This document contains no calculations or measurements, only machine-learned estimates of what each named method would give. Some random noise has been added.

For reference, the surrogate r2SCAN bulk-to-interface transfer energy (dopant energy at the best interface site minus that in the semiconductor) for the O interstitial at the interface between PtIn2 and Si(001) (remark: an idealized interface) is -0.2 eV.
We report the surrogate r2SCAN interfacial dopant segregation energy for substitutional Bi on the Si site at the interface of Re on SiGe(110) (remark: an idealized interface) as about -1.5 eV.
For reference, the surrogate r2SCAN bulk-to-interface segregation energy for Ga at a site normally held by Si at the interface that Si(111) forms with Lu3Si5 (AlB2 type with ordered vacancies) (remark: an idealized interface) is about -0.8 eV.
Applied to the Ta interstitial at the interface of Si(110) with an overlayer of Ag (remark: an idealized interface), surrogate r2SCAN gives the segregation energy as -2.0 eV.
Evaluating the interface segregation energy (referenced to the dopant inside the semiconductor, negative if the best interface site attracts it) for the Co interstitial at the interface of Ge(001) with an overlayer of CaSi (remark: an idealized interface) with surrogate r2SCAN gives -1.5 eV.
This section concerns one Se atom in place of a host Si atom at the plane of contact between GdSi2 (ThSi2 type) and Si(110) (remark: an idealized interface), whose interfacial segregation energy in surrogate r2SCAN is about -3.2 eV.
Q: What is the surrogate r2SCAN segregation energy (best interface site versus semiconductor bulk, negative values favour pile-up) for YAu (relaxed from COD 1510318) on Si(110) with substitutional Mg at the interface (remark: an idealized interface)? A: about -3.4 eV.
With surrogate r2SCAN, the best-site segregation energy (interface minus semiconductor interior) for a substitutional Sb atom at the junction of LaSi2 (ThSi2 type) and Ge(001) (remark: an idealized interface) is -1.5 eV.
This section concerns In occupying one Si site placed at the Cu3Se2 (relaxed from COD 9009856)-on-Si(001) interface (remark: an idealized interface), whose segregation energy (energy change on moving the dopant from inside the semiconductor to its most stable interface site) in surrogate r2SCAN is -1.8 eV.
Note on an extra S atom between lattice sites where VIr meets Si(111) (remark: an idealized interface): interfacial segregation energy with surrogate r2SCAN is about -2.20 eV.
